Approximate values: calculated results with some random noise added.

Approximate r²SCAN puts the single-vacancy formation energy for Zr migration by the vacancy mechanism in Ti (P63/mmc, hcp, on Ti's site, paired with a vacancy of Ti) at 2.38 eV.
In the case of migration of the Cr_Ru–V_Ru pair in hcp ruthenium, the single-vacancy formation energy from approximate r²SCAN is 2.8 eV.
Property: single-vacancy formation energy; system: migration of the Mg_Ta–V_Ta pair in bcc tantalum; approximate r²SCAN value: about 2.97 eV.
For the single-vacancy formation energy for Pt migration by the vacancy mechanism in Cu (Fm-3m, fcc, on Cu's site, paired with a vacancy of Cu), the approximate r²SCAN value is 1.3 eV.
The approximate r²SCAN value of the single-vacancy formation energy for migration of the Mo_Al–V_Al pair in fcc aluminum is 0.6 eV.
The approximate r²SCAN single-vacancy formation energy for migration of the W_Ag–V_Ag pair in fcc silver (remark: The lowest form has the vacancy as far from the guest as the definition allows, so they may repel, and be kept together only by the definition) is about 0.72 eV.
[approximate r²SCAN] The single-vacancy formation energy for migration of the Ge_Ti–V_Ti pair in hcp titanium is about 2.9 eV.
With the approximate r²SCAN functional, the single-vacancy formation energy for migration of the Ti_Ni–V_Ni pair in fcc nickel works out to about 1.3 eV.
The approximate r²SCAN functional places the single-vacancy formation energy for migration of the Ru_Pt–V_Pt pair in fcc platinum (remark: The final single points moved r2SCAN's barrier by -0.27 eV, so it depends on the k-points, or on which electronic state a run finds) at about 0.61 eV.
